Neither calculated nor measured, every value below is a machine-learned model's estimate of what the named method would find. Some random noise has been added.

Using ML-predicted DFT-HSE06, we find that the binding energy Eb for neutral defects (> 0 is attractive) for a defect pair of interstitial W and a substitutional vanadium impurity in Si-I is 2.2 eV.
With ML-predicted r²SCAN+rVV10, the relaxed interfacial work of separation for the TiN(001)/TaN-terminated ε-Fe2N-type Ta2N(11-21) junction incorporating H at an areal density of 13.7 nm^-2 (remark: this method has passed no lab check, and failed one on pairs that react) is about 1.1 J m-2.
The entry for a pair made of Te-site C and the H interstitial in zinc-blende CdTe records the ML-predicted DFT-HSE06 binding energy of the complex (> 0 is attractive) for neutral defects as 2.9 eV.
The ML-predicted DFT-HSE06 data give the complex binding energy (energy cost of separating the pair) for neutral pair from neutral constituents for Ba on Ge's site next to Be on Ge's site in zinc-blende SiGe (F-43m, an ordered alloy) as 1.4 eV.
The predicted binding energy E_b (isolated defects minus complex) for neutral pair from neutral constituents for As on Si's site next to Y on Si's site in α-quartz SiO2 (P3221), using ML-predicted DFT-HSE06, is about 5.98 eV.
With the ML-predicted DFT-HSE06 functional, the E_bind (> 0 is attractive) for neutral defects for a B–Ag defect pair (B_Sc–Ag_Sc) in cubic scandium oxide (Ia-3, cubic) works out to about 0.26 eV.
ML-predicted r²SCAN+rVV10 work of separation (relaxed, with the impurity staying on whichever surface gives the lower energy) for Cr(110) bonded to matlockite-type LaOBr(001) with 0.56 ML of N in between (remark: this method failed a lab check: a work of adhesion's change between two substrates): 0.5 J m-2.
According to ML-predicted DFT-HSE06, the pair binding energy (positive means attraction) for neutral pair from neutral constituents for the (S(N) + Na(i)) complex in wurtzite GaN equals 0.63 eV.
The ML-predicted DFT-HSE06 prediction for the E_bind for neutral pair from neutral constituents (positive means attraction) of the Ba–Ta complex (Ba_Zn–Ta_i) in GaInO4Zn (P2/m, #10, an ordered alloy) is 0.4 eV.
